Machine-learning estimates, not calculations

formula  method  work per unit area to separate the interface into two free surfaces [J/m2]
tetragonal titanium hydride (101) on top of hexagonal Pm (0001)  estimated r2SCAN+rVV10  1.98
cubic pyrochlore calcium pyrotantalate (110) on top of monoclinic hafnium trisulfide (001)  estimated r2SCAN+rVV10  0.29